# Neural-network predictions for known or invented materials (not calculations)

According to ML-r2SCAN+rVV10, LuPd(110)/BaSb₂O₆(10-11) (remark: this method failed a lab check) has an ideal work of separation of 3.24 J m⁻².

According to an ML model of the study of adsorption in HSE06 (starting from r2SCAN's structures), the (1 0 0) facet of TcTe₂Pt₃O₆ (space group I-43m) has an Ead of H using HSE06 of -0.88 eV.

At the ML-r2SCAN+rVV10 level, amorphous Hf₀.₈₇N₀.₁₃ (2.355 g/cc) (remark: a learned potential made the glass) shows an elastic modulus of 115 GPa.

According to ML-r2SCAN+rVV10, a dilute Au solute in Sb (space group R-3m) has a heat of solution with respect to the pure elemental solute of 0.64 eV.